Task: estimate the ML-GGA-PBEsol result for NiRuSb6 [Pn-3].
Answer: shear modulus G 57 GPa

Q: What does ML-r²SCAN+rVV10 give for Cr(110) deposited on PtSi(111) (remark: this method failed a lab check)?
A: The separation work is 3.69 J/m2.

Task: estimate the ML-r²SCAN result for Cs(H2SeO3)(HSeO3) [P1, triclinic].
Answer: shear modulus G 9.9 GPa

Task: estimate the ML-r²SCAN result for Nb3W in contact with amorphous Al2O3 (remark: a learned potential made the glass).
Answer: unrelaxed W_sep 2.82 J/m2

Q: What does ML-r²SCAN give for Fr2Ba2NbP2PbO12 [P-1, triclinic]?
A: The ΔE_f is -2.63 eV per atom.

Q: What does ML-HSE give for Rb3Y2(BO3)3 [Pna2_1, orthorhombic]?
A: The predicted E_g is 5.74 eV.

Q: What does ML-r²SCAN give for amorphous Ti58Sb29Y13 oxide (remark: a learned potential made the glass)?
A: The predicted gap with tail states is 2.90 eV.

Q: What does ML-r²SCAN+rVV10 give for CsKNa2Te2 [P4mm, tetragonal]?
A: The m_e* is 0.257 m0.

Task: estimate the ML-r²SCAN result for Sr2HgSbO5 [Pnnm, orthorhombic].
Answer: predicted E_g 1.12 eV

Q: What does ML-r²SCAN+rVV10 give for P63/mmc BN(0001) on Fm-3m K2Se(111) (remark: this method failed a lab check)?
A: The ideal work of separation (W_sep) is 0.23 J/m2.

Q: What does ML-r²SCAN with HSE06 band edges give for ScGa2 on Si(001), with segregated Ca (remark: this method failed a lab check)?
A: The n-type barrier height is 0.13 eV.

Task: estimate the ML-r²SCAN+rVV10 result for Li3P11 [Imm2, orthorhombic].
Answer: predicted E_g 1.41 eV

Q: What does ML-r²SCAN+rVV10 give for Rh(001) deposited on Si-terminated Ti3SiC2(0001) (remark: this method failed a lab check)?
A: The separation work is 5.44 J/m2.

Task: estimate the ML-r²SCAN result for the (100) surface of Zr6MoCo5 [Cmmm].
Answer: surface energy γ 2.09 J/m2

Q: What does ML-r²SCAN+rVV10 give for a-In0.78Ga0.22 (remark: a learned potential made the glass)?
A: The tensile modulus is 41.0 GPa.

Q: What does ML-GGA-PBEsol give for Fe7Si3Sn2C6 [Fmmm]?
A: The bulk resistivity at room temperature is 48 micro-ohm cm.